crystal & space group & system & functional & remark & acceptor ionization energy (0/-1) [eV] \\
\hline
CsScO2 & Pna21 & Ba on Cs's site & ML-DD-RSH-CAM & further charges may be stable & 6.8 \\
RuSi8As8S7 & P1 & Li on Ru's site & ML-r²SCAN+rVV10 with HSE06 band edges & further charges may be stable & 0.9 \\
Er2Si2O7 & C2/m & Eu on Er's site & ML-HSE06 & further charges may be stable; 4f levels left out & 4.0 \\
Li2O & Pnma & C on O's site & ML-r²SCAN with HSE06 band edges & further charges may be stable & 3.7 \\
LaS$_{2}$ & Pnma & point defect As$_{\mathrm{S}}$ & ML-HSE06 & further charges may be stable & 0.7 \\
BaLa$_{2}$NiO$_{5}$ & P4/mbm & point defect Mg$_{\mathrm{La}}$ & ML-HSE06 & further charges may be stable & 0.4 \\
CaZrS$_{3}$ & Pnma & point defect Nb$_{\mathrm{Zr}}$ & ML-HSE06 & further charges may be stable & 1.7 \\
alpha-Ge$_{3}$N$_{4}$ & - & point defect Al$_{\mathrm{Ge}}$ & ML-HSE06 & further charges may be stable & 0.8 \\
BaMg$_{2}$P$_{2}$ & P$\bar{3}$m1 & point defect Li$_{\mathrm{Mg}}$ & ML-r²SCAN+rVV10 with HSE06 band edges & further charges may be stable & 0.2 \\
Sn(IO3)4 & P-1 & N on O's site & ML-r²SCAN+rVV10 with HSE06 band edges & further charges may be stable & 1.8 \\
Ca$_{3}$In$_{2}$N$_{4}$ & C2/c & point defect In$_{\mathrm{Ca}}$ & ML-r²SCAN with HSE06 band edges & further charges may be stable & 1.8 \\
BaGa$_{2}$Ge$_{2}$O$_{8}$ & P2$_{1}$/c & point defect Pm$_{\mathrm{Ba}}$ & ML-DD-RSH-CAM & further charges may be stable; 4f levels left out & 6.7 \\
Mg$_{2}$GaPN$_{4}$ & Pmn2$_{1}$ & point defect V$_{\mathrm{N}}$ & ML-r²SCAN with HSE06 band edges & further charges may be stable & 2.9 \\
MgAs$_{2}$ & I4$_{1}$22 & point defect O$_{\mathrm{As}}$ & ML-HSE06 & further charges may be stable & 0.7 \\
ZrO$_{2}$ & P2$_{1}$/c & point defect Al$_{\mathrm{Zr}}$ & ML-PBE0 & further charges may be stable & 1.3 \\
Y$_{2}$W$_{3}$O$_{12}$ & Pbcn & point defect N$_{\mathrm{O}}$ & ML-HSE06 & further charges may be stable & 2.8 \\
Ba2ZnAsP & P21/m & Li on Zn's site & ML-HSE06 & further charges may be stable & 0.0 \\
LuNO$_{4}$ & C2/c & point defect V$_{\mathrm{O}}$ & ML-r²SCAN with HSE06 band edges & further charges may be stable & 4.3 \\
Si & P6$_{3}$/mmc & point defect Pt$_{\mathrm{Si}}$ & ML-r²SCAN with HSE06 band edges & further charges may be stable & 0.8 \\
orthorhombic Sc$_{2}$W$_{3}$O$_{12}$ & - & point defect H$_{\mathrm{i}}$ & ML-DD-RSH-CAM & further charges may be stable & 6.8 \\
CaY$_{3}$ZrS$_{2}$F$_{11}$ & P$\bar{1}$ & point defect F$_{\mathrm{i}}$ & ML-r²SCAN with HSE06 band edges & further charges may be stable & 1.2 \\
Sr2CaBN3 & P4/mmm & C on N's site & ML-HSE06 & further charges may be stable & 0.2 \\
Ca4Nb2O9 & P21/c & W on Nb's site & ML-DD-RSH-CAM & further charges may be stable & 5.3 \\
Sb$_{2}$O$_{5}$ & P2$_{1}$2$_{1}$2$_{1}$ & point defect Cl$_{\mathrm{O}}$ & ML-r²SCAN with HSE06 band edges & further charges may be stable & 3.0 \\
BeSiAsN & Cc & point defect V$_{\mathrm{As}}$ & ML-r²SCAN with HSE06 band edges & further charges may be stable & 1.9 \\
Ag2BeSiTe4 & I-4 & Li on Be's site & ML-DD-RSH-CAM & further charges may be stable & 0.0 \\
Si3N4 & P63/m & Al on Si's site & ML-PBE0 & further charges may be stable & 0.8 \\
Ta$_{4}$Co$_{5}$As$_{5}$ & I$\bar{4}$ & point defect C$_{\mathrm{As}}$ & ML-HSE06 & further charges may be stable & 1.2 \\
ZnCN$_{3}$H$_{6}$I$_{3}$ & P1 & point defect N$_{\mathrm{H}}$ & ML-HSE06 & further charges may be stable & 2.7 \\
KCaIBr$_{2}$ & Cmcm & point defect V$_{\mathrm{Br}}$ & ML-HSE06 & further charges may be stable & 4.5 \\
Ba$_{4}$AlTaO$_{8}$ & P2$_{1}$/c & point defect V$_{\mathrm{Ta}}$ & ML-r²SCAN with HSE06 band edges & further charges may be stable & 1.6 \\
BeHgTe₂ & I-42d & bismuth replacing tellurium (BiTe) & ML-r²SCAN+rVV10 with HSE06 band edges & further charges may be stable & 0.5 \\